A fitted model's guesses for possibly hypothetical materials (not simulated directly)

Crystal & Theory & Remark & Schottky barrier height for electrons [eV] \\
\hline
Ru(11$\bar{2}$0)/HfS$_{2}$ monolayer & ML-r2SCAN+rVV10 with HSE06 band edges & this method failed a lab check & 0.63 \\
CuZn(110)/MoS$_{2}$ monolayer & ML-r2SCAN+rVV10 with HSE06 band edges & this method failed a lab check & 0.47 \\
ZrC(100)/h-BN monolayer & ML-r2SCAN+rVV10 with HSE06 band edges & this method failed a lab check & 2.40 \\
monolayer TiS3 on TiS2 & ML-r2SCAN+rVV10 with HSE06 band edges & this method failed a lab check & 0.88 \\
Ru(10$\bar{1}$1)/SnS$_{2}$ monolayer & ML-r2SCAN+rVV10 with HSE06 band edges & this method failed a lab check & 0.84 \\
monolayer HfS2 on TiC(100) & ML-r2SCAN+rVV10 with HSE06 band edges & this method failed a lab check & 0.26 \\
Rh(111)/PtSe$_{2}$ monolayer & ML-r2SCAN+rVV10 with HSE06 band edges & this method failed a lab check & 1.17 \\
Bi(01$\bar{1}$2)/BiOBr monolayer & ML-r2SCAN+rVV10 with HSE06 band edges & this method failed a lab check & -0.34 \\
VSe$_{2}$/MoTe$_{2}$ monolayer & ML-r2SCAN+rVV10 with HSE06 band edges & this method failed a lab check & 1.18 \\
Mg(10$\bar{1}$0)/GaS monolayer & ML-r2SCAN+rVV10 with HSE06 band edges & this method failed a lab check & 0.35 \\
monolayer GaTe on W(110) & ML-r2SCAN+rVV10 with HSE06 band edges & this method failed a lab check & 0.71 \\
monolayer HfS2 on Tl(10-10) & ML-r2SCAN+rVV10 with HSE06 band edges & this method failed a lab check & 0.24 \\
AuIn$_{2}$(111)/HfSe$_{2}$ monolayer & ML-r2SCAN+rVV10 with HSE06 band edges & this method failed a lab check & 0.21 \\
In(001)/MoTe$_{2}$ monolayer & ML-r2SCAN+rVV10 with HSE06 band edges & this method failed a lab check & 0.46 \\
monolayer GaSe on Rh(111) & ML-r2SCAN+rVV10 with HSE06 band edges & this method failed a lab check & 1.07 \\
MoSi$_{2}$(110)/ZrS$_{3}$ monolayer & ML-r2SCAN+rVV10 with HSE06 band edges & this method failed a lab check & 0.10 \\